Estimates from a network trained on simulations for known or invented materials (not first-principles results)

- Cu₂LaGdO₂Te₂ (space group P4mm, no. 99): ML-r2SCAN meta-GGA effective hole mass 0.55 m₀
- HgLa₂O₄ (space group I4/mmm, no. 139), vacancy-mediated O self-diffusion, ion charge: -2, path: the easiest: ML-HSE06 on a learned potential's paths migration barrier E_m 0.57 eV
- MnIn₂HPb₂SBr₇ (space group Cm, no. 8), (101̄) surface, from the bulk band edges: ML-r2SCAN+rVV10 ionization potential (IP) 5.65 eV
- SnSrTe₂ (space group P4/mmm, no. 123), vacancy-mediated Te self-diffusion, ion charge: -2, path: the easiest: ML-r2SCAN+rVV10 on a learned potential's paths migration barrier E_m 1.02 eV
- MoPb(BO3)2 (space group R-3), (10-14) surface, from the bulk band edges: ML-r2SCAN+U ionization potential (IP) 5.56 eV
- Li4Ca7TiPt3O17 (space group P2/c): ML-r2SCAN meta-GGA electronic contribution to the dielectric constant 4.45
- InCd₂AgSe₄ (space group I4̄2m, no. 121), In-site Li (LiIn), in the growth that favours it most: ML-r2SCAN+rVV10 with HSE06 band edges (remark: further charges may be stable) formation energy with the Fermi level at midgap 1.36 eV
- Al₃Y (space group C2/m, no. 12): ML-r2SCAN meta-GGA ρ(300 K) 19.5 μΩ·cm
- PbNbSrBaO₆ (space group I4mm, no. 107), (112) surface: ML-RPBE E_ads of CO (RPBE) -0.47 eV
- RuIrSn₂O₈ (space group P4₂/mmc, no. 131), (111) surface: ML-r2SCAN meta-GGA surface energy per unit area 1.61 J/m2
- Cu2MgGeSeS3 (space group Cm): ML-r2SCAN meta-GGA directionally averaged lattice thermal conductivity κ_l at 300 K for a monoisotopic composition (Peierls–Boltzmann equation, r2SCAN) 5.5 W/(m K)
- Au₃Ga₂Si₅ (space group Ibam, no. 72), interchange of one Au atom and one Si atom, charge: 0: ML-r2SCAN meta-GGA E_f (close antisite pair) 0.52 eV
- Ga₃Ir (space group P6₃/mmc, no. 194): ML-r2SCAN meta-GGA direction-averaged coefficient of linear thermal expansion (CLTE) at 300 K 12.4 ppm/K
- Rh(110) contact to NaCl(100): ML-r2SCAN+rVV10 with HSE06 band edges (remark: this method failed a lab check) electron barrier height 2.28 eV
- VCuK₂Cl₆ (space group P3̄m1, no. 164): ML-r2SCAN+U+rVV10 formation energy -1.63 eV atom⁻¹
- LaCs₃F₆ (space group P2₁/c, no. 14), (001) surface: ML-r2SCAN meta-GGA surface energy per unit area 0.22 J/m2
- InBO₃ (space group R3̄c, no. 167), O-site F (FO), in the growth that favours it most: ML-r2SCAN with HSE06 band edges (remark: further charges may be stable) formation energy with the Fermi level at midgap 0.00 eV
- AlScZnMgSe₅ (space group R3m, no. 160): ML-r2SCAN meta-GGA formation energy -1.31 eV atom⁻¹
- Ag₃Co₄TlU₄S₁₂ (space group P6₃mc, no. 186): ML-r2SCAN meta-GGA shear modulus G 25.5 GPa
- β-Al1.25Ga0.75O3/β-Al1.5In0.25Ga0.25O3 on β-Al0.75Ga1.25O3(010): an ML model of a dielectric-dependent hybrid with spin–orbit coupling (remark: this method failed a lab check) E_c(β-Al₁.₅In₀.₂₅Ga₀.₂₅O₃) - E_c(β-Al₁.₂₅Ga₀.₇₅O₃) -0.40 eV
- ZnSn3 on amorphous ZrO2: ML-r2SCAN meta-GGA (remark: a learned potential made the glass; this method failed a lab check) effective work function (EWF) 4.18 eV
- Sr₂CaAg₆BPd₄ (space group R3, no. 146): ML-r2SCAN meta-GGA Drude plasma energy ħΩ_p 3.47 eV
- RhMgY₂O₆ (space group P2₁/c, no. 14): ML-PBEsol+U ε_s 19.1
- Sn(110)/SiC(110) (F4̄3m): ML-r2SCAN+rVV10 (remark: this method failed a lab check) interface separation energy 1.98 J/m2
- TcTlKF₆ (space group P3̄1c, no. 163): ML-r2SCAN+rVV10 effective hole mass 18.0 m₀
- MoHf₂O₆ (space group C2/c, no. 15): ML-r2SCAN+U and HSE06 electronic contribution to the dielectric constant 5.18
- Be₂HgTe₃ (space group I4̄m2, no. 119): ML-r2SCAN meta-GGA r2SCAN electronic dielectric constant 8.5
- interface of In₀.₀₆₂₅Al₀.₆₂₅Ga₀.₃₁₂₅As₀.₈₇₅Sb₀.₁₂₅ with AlP grown on GaAs(001): ML-HSE06 with spin–orbit coupling (remark: this method failed a lab check) E_v(In₀.₀₆₂₅Al₀.₆₂₅Ga₀.₃₁₂₅As₀.₈₇₅Sb₀.₁₂₅) - E_v(AlP) 0.87 eV
- wesselsite (CuSrSi₄O₁₀), interchange of one Sr atom and one Cu atom, charge: 0: ML-r2SCAN meta-GGA E_f (close antisite pair) 2.90 eV
- Fe₂GeO₅ (space group Pnma, no. 62): ML-r2SCANh (remark: without LO-TO splitting) top zone-centre optical mode 895 1/cm
- 1L GaTe contacted by Ca₂N: ML-r2SCAN+rVV10 W_ad (unrelaxed) 1.48 J/m2
- NiPdO3 (space group R-3), (0001) surface, from the bulk band edges: ML-HSE06 hybrid DFT ionization potential (IP) 6.60 eV